Estimated by a model fitted to DFT

- Ag2F(10-10) (P-3m1) on top of Cu3Sn(100) (Pmmn): ML-r2SCAN+rVV10 work of separation (WoS) 1.61 J/m²
- TiC(100) (Fm-3m) on top of PbTiO3(100) (Pm-3m): ML-r2SCAN+rVV10 (remark: this method failed a lab check: work of separation) work of separation (WoS) 1.44 J/m²
- HfN(100) (Fm-3m) on top of TiSi(210) (Pnma): ML-r2SCAN+rVV10 work of separation (WoS) 2.13 J/m²
- I-43d Cu15Si4(110) on Fm-3m Pd(110): ML-r2SCAN+rVV10 work of separation (WoS) 4.15 J/m²
- SrSn(001) (Cmcm) on top of GaSb(100) (F-43m): ML-r2SCAN+rVV10 (remark: this method failed a lab check: work of separation) work of separation (WoS) 1.09 J/m²
- LiZnP(110) (F-43m) on top of HoN(100) (Fm-3m): ML-r2SCAN+rVV10 work of separation (WoS) 0.88 J/m²
- NbO(100) (Pm-3m) on top of Ti3AlC(110) (Pm-3m): ML-r2SCAN+rVV10 work of separation (WoS) 4.58 J/m²
- Pm-3n V3Sb(110) on P4132 Nb3Al2C(100): ML-r2SCAN+rVV10 work of separation (WoS) 5.29 J/m²
- MgB2(10-10) (P6/mmm) on top of Ni3N(0001) (P6_322): ML-r2SCAN+rVV10 work of separation (WoS) 4.74 J/m²
- Cr(111) (Im-3m) on top of BeSe(110) (F-43m): ML-r2SCAN+rVV10 (remark: this method failed a lab check: work of separation) work of separation (WoS) 1.25 J/m²
- LaH2(110) (Fm-3m) on top of TiAl(110) (P4/mmm): ML-r2SCAN+rVV10 work of separation (WoS) 1.56 J/m²
- RuO2(100) (P4_2/mnm) on top of HfO2(100) (P4_2/nmc): ML-r2SCAN+rVV10 (remark: this method failed a lab check: work of separation) work of separation (WoS) 1.61 J/m²
- Hf(10-10) (P6_3/mmc) on top of Ca2Sn(100) (Pnma): ML-r2SCAN+rVV10 (remark: this method failed a lab check: work of separation) work of separation (WoS) 1.99 J/m²
- I4/m Nb4N5(001) on Fm-3m ZrC(100): ML-r2SCAN+rVV10 work of separation (WoS) 2.38 J/m²
- Mo(110) (Im-3m) on top of Nb(100) (Im-3m): ML-r2SCAN+rVV10 work of separation (WoS) 4.62 J/m²
- Pnma SnS(100) on F-43m ScAuSn(110): ML-r2SCAN+rVV10 work of separation (WoS) 1.02 J/m²
- HoTl(100) (Pm-3m) on top of SrTiO3(110) (Pm-3m): ML-r2SCAN+rVV10 (remark: this method failed a lab check: work of separation) work of separation (WoS) 2.19 J/m²
- BaCu4S3(010) (Cmcm) on top of InNbO4(110) (P2/c): ML-r2SCAN+rVV10 work of separation (WoS) 1.01 J/m²
- TbTe(100) (Fm-3m) on top of Ba2CaWO6(001) (I4/m): ML-r2SCAN+rVV10 (remark: this method failed a lab check: work of separation) work of separation (WoS) 1.24 J/m²
- I-42d AgGaSe2(101) on I4/mmm Th2N2Te(103): ML-r2SCAN+rVV10 work of separation (WoS) 0.65 J/m²
- Fe2B(101) (I4/mcm) on top of TiTe2(0001) (P-3m1): ML-r2SCAN+rVV10 work of separation (WoS) 1.17 J/m²
- Fd-3m HfMo2(110) on P42/nmc ZrO2(100): ML-r2SCAN+rVV10 (remark: this method failed a lab check: work of separation) work of separation (WoS) 2.8 J/m²
- TaN(10-10) (P-62m) on top of Ru(0001) (P6_3/mmc): ML-r2SCAN+rVV10 work of separation (WoS) 4.25 J/m²
- Al(111) (Fm-3m) on top of TaSb2(10-1) (C2/m): ML-r2SCAN+rVV10 work of separation (WoS) 1.03 J/m²
- P-3m1 ZrTe2(0001) on Pnnm Pd2B(110): ML-r2SCAN+rVV10 work of separation (WoS) 1.11 J/m²
- Pd13Te3(100) (Fd-3m) on top of YNiSb(100) (F-43m): ML-r2SCAN+rVV10 (remark: this method failed a lab check: work of separation) work of separation (WoS) 2.6 J/m²
- Pnma Ni2Si(001) on P2/c GdTaO4(001): ML-r2SCAN+rVV10 (remark: this method failed a lab check: work of separation) work of separation (WoS) 1.59 J/m²
- R-3m As(0001) on Fm-3m Pd(111): ML-r2SCAN+rVV10 work of separation (WoS) 2.16 J/m²
- NbN(100) (Fm-3m) on top of PdAs2(100) (Pa-3): ML-r2SCAN+rVV10 work of separation (WoS) 1.96 J/m²
- B13C2(01-12) (R-3m) on top of ZrO2(110) (Fm-3m): ML-r2SCAN+rVV10 (remark: this method failed a lab check: work of separation) work of separation (WoS) 3.16 J/m²
- TeO2(100) (P4_12_12) on top of ScTaO4(010) (P2/c): ML-r2SCAN+rVV10 work of separation (WoS) 0.68 J/m²
- NiAs(10-10) (P6_3/mmc) on top of PdCoO2(01-12) (R-3m): ML-r2SCAN+rVV10 work of separation (WoS) 1.29 J/m²